Values estimated by a neural network for possibly hypothetical materials (not calculations)

| Compound | Space group | Method | Remark | Result |
|---|---|---|---|---|
| CoGa₃(001) deposited on LiF(100) | - | ML-r²SCAN+rVV10 | this method failed a lab check | work of separation 0.36 J/m² |
| tetragonal Zr₁₈ScIn₄Ru | I4 | ML-r²SCAN, quasi-harmonic to first order | - | mean linear thermal expansion at 300 K by r2SCAN 8.5 10⁻⁶/K |